1. GaLu₇Gd₈O₂₄ [P-1]: ML-HSE06 with spin-orbit coupling where it matters, over all directions average electron effective mass 1.37 m0
2. SnGeS2 [Pnma]: ML-r2SCAN+rVV10 average electron effective mass 0.40 m0
3. silicon monoselenide (SiSe) [C2]: ML-r2SCAN+rVV10 average electron effective mass 0.42 m0
4. C₁₄H₁₅BrB₂ [P2₁]: ML-r2SCAN+rVV10 average electron effective mass 5.8 m0
5. C5H10ClNO [P212121]: ML-r2SCAN+rVV10 average electron effective mass 4.6 m0
6. MnCe₂O₄Te [P4/mmm]: ML-r2SCAN+U average electron effective mass 20.0 m0
7. NiCs₂Br₅ [I4mm]: ML-r2SCAN+U+rVV10 average electron effective mass 3.2 m0
8. SnHfMg₂N₄ [P2/m]: ML-DFT-r2SCAN average electron effective mass 0.44 m0
9. KEuCr2O8 [P-3m1]: ML-DFT-r2SCAN average electron effective mass 18.8 m0
10. Cu₂CeK₂Se₄ [C2/m]: ML-r2SCAN+rVV10 average electron effective mass 25.5 m0
11. SrAg2GeS4 [Ama2]: ML-DFT-r2SCAN average electron effective mass 0.30 m0
12. KLi2VO4 [P1]: ML-r2SCAN+rVV10 average electron effective mass 13.4 m0
13. VBa₃NaO₆ [R-3c]: ML-DFT-r2SCAN average electron effective mass 2.9 m0
14. IrFe₃P₃O₁₂ [P3m1]: ML-r2SCAN+U average electron effective mass 21.1 m0
15. Ca₃Te₂S [C2/c]: ML-r2SCAN+rVV10 average electron effective mass 0.44 m0
16. Li2MgSi [P-43m]: ML-DFT-r2SCAN average electron effective mass 0.35 m0